{"compound": "Pr3Zn11", "space_group": "Immm", "system": "(112) surface", "method": "an ML model of the study of adsorption in HSE06+D4 (starting from r2SCAN's structures)", "energy change on hydrogen adsorption using the HSE06 hybrid functional with Grimme's D4 dispersion [eV]": -0.53}
{"compound": "Hf4N3", "space_group": "R-3m", "system": "(10-17)-oriented surface", "method": "ML-RPBE", "DFT (RPBE) adsorption energy for O* [eV]": -3.31}
{"compound": "ScNbOs2", "space_group": "P4/mmm", "system": "(101) surface", "method": "ML-r²SCAN", "H adsorption energy (r2SCAN) [eV]": -1.16}
{"compound": "V3H4C2", "space_group": "R-3m", "system": "(0001)-oriented surface", "method": "an ML model of the study of adsorption in HSE06+D4 (starting from r2SCAN's structures)", "energy change on hydrogen adsorption using the HSE06 hybrid functional with Grimme's D4 dispersion [eV]": -0.20}
{"compound": "Dy3Al6InAg2O16", "space_group": "R3", "system": "(0001) surface", "method": "an ML model of the study of adsorption in HSE06+D4 (starting from r2SCAN's structures)", "E_ads of CO (HSE06+D4) [eV]": -1.04}
{"compound": "Zn2PdIrO2", "space_group": "P21", "system": "(001) surface", "method": "ML-RPBE", "CO adsorption energy (RPBE) [eV]": -1.14}
{"compound": "C4Nb3Zr", "space_group": "R-3m", "system": "(10-14)-oriented surface", "method": "ML-RPBE", "DFT (RPBE) adsorption energy for O* [eV]": 0.11}
{"compound": "AlO3Sr", "space_group": "P-31m", "system": "(0001)-oriented surface", "method": "an ML model of the study of adsorption in HSE06+D4 (starting from r2SCAN's structures)", "energy change on carbon adsorption using the HSE06 hybrid functional with Grimme's D4 dispersion [eV]": 3.33}
{"compound": "AgRuY3", "space_group": "R-3", "system": "(10-14)-oriented surface", "method": "ML-r²SCAN", "O adsorption energy (r2SCAN) [eV]": -3.26}
{"compound": "BeCdGe2P4", "space_group": "I-4", "system": "(100)-oriented surface", "method": "ML-RPBE", "DFT (RPBE) adsorption energy for H* [eV]": 0.08}
{"compound": "Co2GeLa2Si", "space_group": "P4mm", "system": "(110)-oriented surface", "method": "ML-RPBE", "DFT (RPBE) adsorption energy for H* [eV]": -0.60}
{"compound": "C2GeSe3Y6", "space_group": "C2/m", "system": "(113)-oriented surface", "method": "ML-RPBE", "DFT (RPBE) adsorption energy for C* [eV]": 2.07}